Within ML-r2SCAN+U, ZnFeGePb3O7 in Cmc21 is found to have a Debye temperature of the mean phonon frequency of 543 K.

BaZnCoF7 in Pnma was studied in ML-r2SCAN+U, where its Debye temperature of the mean phonon frequency equals 484 K.

Mg4SrO5 in C2/m was studied in ML-r2SCAN+U, where its Debye temperature of the mean phonon frequency equals 659 K.

BaCu2N2 in I4/mmm was studied in ML-r²SCAN, where its Debye temperature of the mean phonon frequency equals 485 K.

Within ML-r2SCAN+rVV10, Rb6OSeF2 in R-3 is found to have a Debye temperature of the mean phonon frequency of 214 K.

Th2Te in Pnma was studied in ML-r²SCAN, where its Debye temperature of the mean phonon frequency equals 175 K.

Ag7Zn in Fm-3m was studied in ML-r²SCAN, where its Debye temperature of the mean phonon frequency equals 206 K.

Ca(H2PO2)2 in C2/c was studied in ML-r2SCAN+rVV10, where its Debye temperature of the mean phonon frequency equals 1463 K.

Sc(IO3)3 in P6_3 was studied in ML-r²SCAN, where its Debye temperature of the mean phonon frequency equals 674 K.

Within ML-r²SCAN, Cu3VS4 in P-43m is found to have a Debye temperature of the mean phonon frequency of 452 K.

Within ML-r²SCAN, Sc2PdAu3 in I4/mmm is found to have a Debye temperature of the mean phonon frequency of 242 K.

Within ML-r2SCAN+U, Mg2As2O7 in C2/m is found to have a Debye temperature of the mean phonon frequency of 804 K.

Within ML-r2SCAN+rVV10, Ag3(TiO3)2 in P-1 is found to have a Debye temperature of the mean phonon frequency of 585 K.

Within ML-r²SCAN, Ra2(AsO4)Cl in Pbcm is found to have a Debye temperature of the mean phonon frequency of 543 K.

LaMo3F15 in P2_1 was studied in ML-r2SCAN+U, where its Debye temperature of the mean phonon frequency equals 545 K.

Cs3Er2F9 in R-3c was studied in ML-r2SCAN+rVV10, where its Debye temperature of the mean phonon frequency equals 375 K.

MgSrGeO4 in P4_122 was studied in ML-r²SCAN, where its Debye temperature of the mean phonon frequency equals 706 K.

Sr2CaU3Sn3S18 in P312 was studied in ML-r²SCAN, where its Debye temperature of the mean phonon frequency equals 365 K.

SrAu2F8 in P2_1/c was studied in ML-r²SCAN, where its Debye temperature of the mean phonon frequency equals 506 K.

Within ML-r²SCAN, Y4Fe2O9 in P2_1/c is found to have a Debye temperature of the mean phonon frequency of 637 K.

CsSc(SeO3)2 in Pnma was studied in ML-r²SCAN, where its Debye temperature of the mean phonon frequency equals 641 K.

Cr15Ag6Pt9C5 in P4/nmm was studied in ML-r²SCAN, where its Debye temperature of the mean phonon frequency equals 422 K.

La4ZnCd3S4 in Pmm2 was studied in ML-r²SCAN, where its Debye temperature of the mean phonon frequency equals 264 K.

Ba3Cr2Se7 in I4/mmm was studied in ML-r²SCAN, where its Debye temperature of the mean phonon frequency equals 232 K.